ML-r2SCAN+rVV10 with HSE06 band edges gives ML PtSe2 in contact with Au(111) (remark: this method failed a lab check) an n-type Schottky barrier of 0.80 eV.
ML-r²SCAN gives triclinic Sr4Ag4Te4Br3F [P-1] a formation energy from the elements of -1.60 eV per atom.
ML-r2SCAN+rVV10 gives Fm-3m NaF(100) on Fm-3m MgSe(100) (remark: this method failed a lab check) an interface separation energy of 0.40 J/m2.
ML-r²SCAN predicts that amorphous Co0.42W0.3B0.19Si0.09 (remark: a learned potential made the glass; the modulus is about 15% above a fully relaxed glass's) has a Young's modulus of elasticity of 222 GPa.
ML-r²SCAN gives rhombohedral SrMgCo3Ge5 [R3] a formation energy from the elements of -0.21 eV per atom.
ML-RPBE gives a (001) slab of tetragonal HoHf4Mn2Fe2Ir2 [P4mm] a ΔE_CH3* (RPBE) of 0.35 eV.
ML-r²SCAN predicts that a (012) slab of monoclinic Ho2AsSi [P21/m] has a surface energy γ of 0.95 J/m2.
ML-r2SCAN+rVV10 gives I4/mmm ZrAl3(101) deposited on Fm-3m RbI(100) (remark: this method failed a lab check) an interface separation energy of 0.40 J/m2.
ML-r2SCAN+rVV10 with HSE06 band edges predicts that the Fd-3m C(110)/P4/nmm LaSF(001) heterojunction has an E_v(film) - E_v(substrate) of 0.93 eV.
ML-r²SCAN predicts that tetragonal SrPt7Bi2 [I4/mmm] has an ω_p of 3.85 eV.
ML-r²SCAN gives orthorhombic TaV7O20 [Immm] a formation energy from the elements of -2.52 eV per atom.
ML-PBEsol + SOC predicts that tetragonal Mg3Cu4Ag9Au10 [I4/mmm] has an electron-phonon resistivity at 300 K of 5.1 μΩ·cm.
ML-r2SCAN and r2SCAN+rVV10 predicts that triclinic tin(IV) dichloride difluoride (SnCl2F2) [P-1] has a static k value of 5.41.
ML-r²SCAN gives a (010) slab of monoclinic RbScAl4CTeSe5 [Cm] an ionization potential (IP) of 5.66 eV.
ML-HSE06 gives cubic Ca3PAs [Pm-3m] an optical dielectric constant of 8.1.
ML-r2SCAN+rVV10 predicts that a (010) slab of monoclinic CdZn2S3 [Cc] (from the bulk band edges) has an ionization potential (IP) of 6.27 eV.
ML-r²SCAN predicts that amorphous Si16Ge21As7S56 (remark: a learned potential made the glass) has a low-frequency dielectric constant of 8.5.
ML-HSE06 + SOC predicts that GeSn (6.25% Sn)/SiGe (21.875% Ge) on Si(001) (remark: this method failed a lab check) has an E_c(second layer) - E_c(first layer) of -0.27 eV.
ML-r²SCAN gives monoclinic NaTi2SbSe6 [P21/m] a formation energy from the elements of -1.04 eV per atom.
ML-r2SCAN+rVV10 predicts that Pm-3m YPd3(100) deposited on P-3m1 AgScSe2(0001), fit 2 (remark: this method failed a lab check) has an interface separation energy of 1.83 J/m2.
ML-r²SCAN gives a-HfO2 with a crystalline TaAlC2 metal gate (remark: a learned potential made the glass) an unrelaxed work of separation of 2.08 J/m2.
ML-r2SCAN+rVV10 with HSE06 band edges gives a bromine-on-selenium substitution in rhombohedral ZnBe3Se4 [R3m] (remark: further charges may be stable) a charge-state transition level (+/0) referenced to the VBM of 2.83 eV.
ML-r²SCAN predicts that amorphous SiO2/HfO2 with an oxide layer of 75% Al and 25% Rb (remark: a learned potential made the glass; this method failed a lab check; the HfO2 is largely crystalline) has a threshold voltage shift of -0.569 V.
ML-r2SCAN+rVV10 gives monoclinic Ag3Dy2SnTe6 [C2/m] an ω_p of 2.03 eV.
ML-r2SCAN+rVV10 with HSE06 band edges predicts that P4/mmm CuAu(101) on P-4m2 AlInP2(100) [zincblende (110)] (remark: this method failed a lab check) has an n-type Schottky barrier of 1.06 eV.
ML-r²SCAN predicts that Mn2RuGe [F-43m] has a formation energy from the elements of -0.20 eV per atom.
ML-r²SCAN predicts that a (110) slab of cubic Cu2PtAl [F-43m] has a surface energy γ of 1.52 J/m2.
ML-r²SCAN predicts that Ca3Y on amorphous ZrO2 (remark: a learned potential made the glass) has an unrelaxed work of separation of 3.87 J/m2.
ML-r²SCAN gives an isolated Sn solute atom in hexagonal zirconium (Zr) [P63/mmc] a dissolution energy from the elemental solute of -1.29 eV.
ML-HSE06 gives hexagonal HgMo3S6 [P6322] a predicted E_gap of 1.03 eV.
ML-HSE06 + SOC gives In0.3125Al0.375Ga0.3125N/AlGaN (93.75% Al) on Al0.375Ga0.625N(0001) (remark: this method failed a lab check) an E_c(second layer) - E_c(first layer) of 1.70 eV.
ML-HSE06 gives TlCrAs2O7 [P21/c] a predicted E_gap of 4.32 eV.